Estimates from a network trained on simulations for real and hypothetical materials.

At the ML-r2SCAN+rVV10 level, amorphous In90Zn5Al5 oxide (remark: a learned potential made the glass) shows a mean number of nearest neighbours around a cation of 5.50.

At the ML-r2SCAN+rVV10 level, amorphous Zr0.76Mg0.14Si0.1O1.86 (remark: a learned potential made the glass) shows a mean number of nearest neighbours around a cation of 6.04.

According to ML-r2SCAN+rVV10, amorphous K0.39Si0.37Ga0.24O1.295 (remark: a learned potential made the glass) has a mean number of nearest neighbours around a cation of 5.01.

According to ML-r2SCAN+rVV10, amorphous 46.5Al₂O₃-45MgO-8.5Ta₂O₅ (mol%) (remark: a learned potential made the glass) has a mean number of nearest neighbours around a cation of 4.76.

At the ML-r2SCAN+rVV10 level, amorphous P0.38Al0.24Si0.19Ta0.19O2.165 (remark: a learned potential made the glass) shows a mean number of nearest neighbours around a cation of 4.31.

At the ML-r2SCAN+rVV10 level, amorphous Si0.66Ga0.19Hf0.15O1.905 (remark: a learned potential made the glass) shows a mean number of nearest neighbours around a cation of 4.27.

According to ML-r2SCAN+rVV10, amorphous Al67Hf22Si6Zr5 oxide (remark: a learned potential made the glass) has a mean number of nearest neighbours around a cation of 5.06.

According to ML-r2SCAN+rVV10, amorphous HfAlSiOxNy (Hf:Al:Si = 83:15:2, O:N = 62:38) (remark: a learned potential made the glass) has a mean number of nearest neighbours around a cation of 5.74.